| Crystal | Theory | Remark | Result |
|---|---|---|---|
| ZnCdSe (Zn content 37.5%)/MgSSe (Se content 18.75%) interface, pseudomorphic on Ge(110) | ML-HSE06 + spin-orbit coupling | this method failed a lab check | barrier height for electrons going from Zn0.375Cd0.625Se to MgS0.8125Se0.1875 1.11 eV |
| InGaAs (In content 93.75%)/In0.75Al0.25As0.625P0.375 interface, pseudomorphic on In0.5625Al0.4375P(001) | ML-HSE06 + spin-orbit coupling | this method failed a lab check | barrier height for electrons going from In0.9375Ga0.0625As to In0.75Al0.25As0.625P0.375 0.53 eV |
| AlGaAs (Al content 6.25%)/AlGaAs (Al content 50%) interface, pseudomorphic on AlAs0.375P0.625(001) | ML-HSE06 + spin-orbit coupling | this method failed a lab check | barrier height for electrons going from Al0.0625Ga0.9375As to Al0.5Ga0.5As 0.05 eV |
| In0.5Ga0.5As0.9375Sb0.0625/Al0.25Ga0.75As0.125Sb0.875 on In0.25Al0.75As(001) | ML-HSE06 + spin-orbit coupling | this method failed a lab check | barrier height for electrons going from In0.5Ga0.5As0.9375Sb0.0625 to Al0.25Ga0.75As0.125Sb0.875 0.79 eV |